Neural-network predictions for known or invented materials (not calculations):

Q: What does ML-r2SCAN give for Mg4BeZnPdPt [Amm2, orthorhombic]?
A: The bulk modulus of elasticity is 82 GPa.

Task: estimate the ML-r2SCAN result for HC(PH2)2SnI3 [Amm2].
Answer: bulk modulus of elasticity 14 GPa

Q: What does ML-r²SCAN+U give for Sr2CrNpO6 [P2_1/c, monoclinic]?
A: The bulk modulus of elasticity is 154 GPa.

Task: estimate the ML-r2SCAN result for HfPdPt6 [P4/mmm, tetragonal].
Answer: bulk modulus of elasticity 247 GPa